## Sr3Mo2O9 (space group R-3c), T = 300 K
ML-r²SCAN results
median free path (heat carriers): 2.21 nm

## Ba3Ca5Te8 (space group R-3m), T = 300 K
ML-r²SCAN+rVV10 results
median free path (heat carriers): 33.0 nm

## LaAlSe3 (space group Pnma), T = 300 K
ML-r²SCAN+rVV10 results
median free path (heat carriers): 13.3 nm

## Hg6Ti2O7 (space group C2/m), at 300 K
ML-r²SCAN results
median free path (heat carriers): 12.8 nm

## LuY(BO3)2 (space group Cmce), T = 300 K
ML-r²SCAN results
median free path (heat carriers): 44 nm

## TlCd2AlS4 (space group I-42m), T = 300 K
ML-r²SCAN results
median free path (heat carriers): 3.7 nm

## C9H15N9OZn (space group Imm2), at 300 K
ML-r²SCAN results
median free path (heat carriers): 11.4 nm

## LaBi2O4I (space group P4/mmm), at 300 K
ML-r²SCAN results
median free path (heat carriers): 15.6 nm

## SrAl2Se2S2 (space group C2/c), T = 300 K
ML-r²SCAN+rVV10 results
median free path (heat carriers): 19.3 nm

## Ba2ZnNiGe4O12 (space group C2/c), T = 300 K
ML-r²SCAN+U results
median free path (heat carriers): 24.2 nm

## Pb2ZnF6 (space group P4_2/ncm), T = 300 K
ML-r²SCAN results
median free path (heat carriers): 6.5 nm

## AlSb(BO3)2 (space group C2), T = 300 K
ML-r²SCAN results
median free path (heat carriers): 17.6 nm

## Rb3SbS3 (space group P2_13), T = 300 K
ML-r²SCAN+rVV10 results
median free path (heat carriers): 11.6 nm

## Sb6O13 (space group Cm), at 300 K
ML-r²SCAN+rVV10 results
median free path (heat carriers): 42 nm

## TmTlTe2O8 (space group I-4), T = 300 K
ML-r²SCAN results
median free path (heat carriers): 6.7 nm

## Ba3AsN (space group P6_3/mmc), T = 300 K
ML-r²SCAN+rVV10 results
median free path (heat carriers): 3.9 nm